Fe₂₃Ni₅Bi₈B₃₂ in #119 | ML-r²SCAN | cohesive energy 5.19 eV per atom
HfZrCuBi in #141 | ML-r²SCAN | electrical resistivity times electron MFP 18.7 ×10⁻¹⁶ Ω m²
Ca₂SrSn₂O₇ in #139 | ML-r²SCAN | hole effective mass along c 3.5 m₀
YRuB in P-6m2 | ML-r²SCAN | real dielectric function ε1(633 nm) 1.4
Zr₄NiGa₃ in #123 | ML-r²SCAN | maximum ρλ over the transport axes 33.0 ×10⁻¹⁶ Ω m²
Rb₂VO₂Se in #2 | ML-r²SCAN+rVV10 | mh* (DOS) 14.6 m₀
a-Hf₁₃.₅W₉.₉Ge₆.₆O₇₀ | ML-r²SCAN+rVV10 (remark: a learned potential made the glass) | average cation coordination number 5.35
Zn2SnGeAs4 in I-4, Ni on As's site | ML-HSE (remark: further charges may be stable) | (-/0) acceptor level below the conduction band 0.59 eV